ML-r²SCAN+rVV10 predicts that amorphous Hf66Nb34 oxide (remark: a learned potential made the glass) has a modulus of elasticity in tension of 122 GPa.

ML-r²SCAN+rVV10 predicts that amorphous Si12Sn5Se83 (remark: a learned potential made the glass) has a modulus of elasticity in tension of 13 GPa.